NaMn5RhO8 (P-1), neutral manganese-site vacancy, Mn-rich / ML-DFT-r2SCAN / formation energy: 2.61 eV
Al21O24N5 (P312) / ML-r2SCAN, quasi-harmonic to first order / mean linear thermal expansion coefficient at 300 K from r2SCAN: 4.5 10⁻⁶/K
Sc6IrCu2 (Immm) / ML-DFT-r2SCAN / shear modulus G: 32.0 GPa
La15Y2Sn6Pt6 (I4/mcm) / ML-DFT-r2SCAN / bulk modulus B: 58 GPa
Ti(CsO3)3 (Ima2) / ML-r2SCAN+U / E_form: -1.40 eV/atom
Rb2Pd3Se4 (Fddd), selenium-site vacancy / ML-DFT-HSE06 (remark: further charges may be stable) / (+1/0) CTL above the VBM: 0.11 eV
Sr2Ni3 (Pnna) / ML-DFT-r2SCAN / free-carrier plasma frequency: 2.27 eV
YPaO4 (I4_1/amd), temperature: 300 / ML-DFT-r2SCAN / r2SCAN-BTE orientationally averaged lattice thermal conductivity at 300 K in the isotopically pure limit: 8.7 W/mK
Ba4Ag4Si2Se9 (Pbam) / ML-r2SCAN+rVV10 / shear modulus G: 21.9 GPa
Ca3Pd7As4 (C2/m) / ML-DFT-r2SCAN / shear modulus G: 38.2 GPa
Ba (P63/mmc), dilute Ti solute / ML-DFT-r2SCAN / solution energy relative to the elemental solute: 1.32 eV
Rb2HfO3(010) slab (Cmce) / ML-r2SCAN+rVV10 / ionization energy: 3.89 eV
AlVP2Pd2 (I4mm) / ML-DFT-r2SCAN / estimated band gap: 0.00 eV
RhCo on amorphous SiO2 / ML-DFT-r2SCAN (remark: a learned potential made the glass) / unrelaxed work of separation: 0.76 J m⁻²
Al2Si4O10(O2) (P-1), interstitial hydrogen atom / an ML model of the study of a defect (r2SCAN+rVV10, against HSE06's band edges) (remark: further charges may be stable) / mid-gap defect formation energy in the most favourable chemical-potential limit: 1.25 eV
glassy Fe0.21C0.56O0.05H0.18 (mass density 2.360 g cm⁻³) / ML-r2SCAN+rVV10 (remark: a learned potential made the glass) / energy of formation: 0.24 eV/atom
Ge4Te21Pd26Pt12 (P3m1) / ML-r2SCAN+rVV10 / shear modulus G: 29.4 GPa
glassy W0.81Ca0.19O2.62 / ML-DFT-r2SCAN (remark: a learned potential made the glass) / static relative permittivity: 10.1
KLaCd13In2Se18 (R-3m) / ML-DFT-HSE06 / ion-clamped dielectric constant: 6.96
cubic Li(100)/orthorhombic SrZnO2(001) / ML-r2SCAN+rVV10 (remark: this method failed a lab check) / work of separation (WoS): 1.49 J m⁻²
Ba24GeSi7O40(310) slab (I-4m2) / ML-DFT-r2SCAN / ionization energy: 3.12 eV
TaSn2 on H-terminated diamond(001) / ML-r2SCAN with HSE06 band edges (remark: this method failed a lab check) / ΦBn: 4.91 eV
NiCoCrO4 (P4122) / ML-r2SCAN+U / average electron effective mass: 4.3 m₀
Cd2Mg2Te3Se(101) slab (C2), from the bulk band edges / ML-r2SCAN+rVV10 / ionization energy: 5.93 eV
BaMo3N6 (P6_3/mcm) / ML-r2SCAN+rVV10 / estimated band gap: 0.00 eV
glassy Sn0.13In0.11Ge0.13Se0.63 / ML-r2SCAN+rVV10 (remark: a learned potential made the glass) / mass density (ρ): 4.97 g/cm^3
glassy As0.31S0.69 / an ML model of a learned potential / mass density (ρ): 2.74 g/cm^3
Ti2HfC3(100) slab (Pnma) / ML-DFT-r2SCAN / work function Φ: 4.38 eV
MoMnTeO6 in bilayer form / ML-r2SCAN+rVV10 (remark: this method failed a lab check) / reversible work of separation per unit interface area: 0.541 J m⁻²
R-3m RbLaSe2(10-14) on Fm-3m CaF2(111) / ML-r2SCAN+rVV10 with HSE06 band edges / valence band offset ΔEv (positive if lower in the substrate): 4.73 eV
amorphous Ta46Al36Ni18 oxide / ML-r2SCAN+rVV10 (remark: a learned potential made the glass) / mass density (ρ): 6.24 g/cm^3
Zr2PtCu (I-4m2) / ML-DFT-r2SCAN / free-carrier plasma frequency: 3.55 eV